Rough figures, taken from calculations and perturbed at random.

What does approximate HSE06 give for the binding energy (positive if they attract) (between neutral defects) of As on Si's site next to Mg on Si's site in alpha-quartz SiO2 (P3221) (remark: the host may rearrange around Mg_Si(0))? about 3.6 eV.
Evaluating the binding energy (positive if they attract) (between neutral defects) for In on Si's site next to interstitial Si in diamond cubic Si (Fd-3m) with approximate HSE06 gives 1.61 eV.
Density functional theory with approximate HSE06 puts the binding energy (positive if they attract) (between neutral defects) for In on Si's site next to Sn on Si's site in diamond cubic Si (Fd-3m) at about 0.2 eV.
The approximate HSE06 binding energy (positive if they attract) (between neutral defects) for Ga on Al's site next to Ga on Al's site in theta-Al2O3 (C2/m) is about 0.22 eV.
We consider the fluorine-scandium pair (F(O)–Sc(Hf)) in monoclinic hafnia, for which the approximate HSE06 binding energy (positive if they attract) (between neutral defects) is about 5.65 eV.
For the binding energy (positive if they attract) (between neutral defects) for the boron-zinc pair (B(Si)–Zn(Si)) in Si (silicon), the approximate HSE06 value is about 0.13 eV.
System: Mg on Si's site next to S on C's site in 4H-SiC (P63mc); functional: approximate HSE06; binding energy (positive if they attract) (between neutral defects): 5.90 eV.
This section concerns the carbon-yttrium pair (C(O)–Y(Zr)) in ordered Hf₀.₅Zr₀.₅O₂ (Pc, #7, an ordered alloy), whose binding energy (positive if they attract) (between neutral defects) in approximate HSE06 is 3.03 eV.
Approximate HSE06 | the phosphorus-vacancy pair (P(N)–V(Ga)) in GaN (gallium(III) nitride) (remark: P_N–v_Ga(0) can rearrange into a lower defect; P_N–v_Ga can rearrange into a lower defect) | binding energy (positive if they attract) (between neutral defects) | 1.96 eV
The binding energy (positive if they attract) (between neutral defects) for the magnesium-sodium pair (Mg(Zn)–Na(Zn)) in ZnO (zinc(II) oxide) (remark: a level of Mg_Zn–Na_Zn(0) may be missing; a level of Na_Zn may be missing), according to approximate HSE06, is -0.3 eV.
